WPtAg (space group P4/nmm) by ML-DFT (PBEsol) -> predicted bandgap energy 0.00 eV
La3Y in contact with HfO2, interfacial oxygen 2 nm⁻² by ML-DFT (r2SCAN) (remark: a learned potential made the glass) -> unrelaxed work of separation 3.59 J/m2
Ca2YZn4Pt (space group P63mc) by ML-DFT (r2SCAN) -> G 28.1 GPa
YSi on AlP(001) by ML-DFT (r2SCAN) -> interfacial energy -0.06 J/m2
Na13Mn2GaCoF22 (space group P-31c) by ML-r2SCAN+U -> electron effective mass 12.2 m_e
Pd(001) on HfO2(−111) (baddeleyite structure) by ML-r2SCAN+rVV10 (remark: this method failed a lab check) -> W_sep 1.37 J/m2
Ba6GeAsN2 (space group Pmn21), neutral N vacancy, under nitrogen-rich conditions by ML-DFT (r2SCAN) -> ΔE_f 0.23 eV
iron metagermanate (FeGeO3) (space group P2/m), (001) facet, from the bulk band edges by ML-hybrid DFT (HSE06) -> IP 5.83 eV